Machine-learning estimates, not calculations

With ML-predicted HSE06, we obtain for In on the Al sublattice in the first coordination shell of the Sn-on-Al substitution in alpha-Al2O3 [R-3c] (remark: shallow levels aren't counted) an energy of the +1/-1 transition below the conduction band bottom of 2.39 eV.

With ML-hybrid DFT (HSE06), we obtain for the complex formed by interstitial vanadium and interstitial H in Si-I (remark: shallow levels aren't counted) a donor ionization energy (+/0) of 0.49 eV.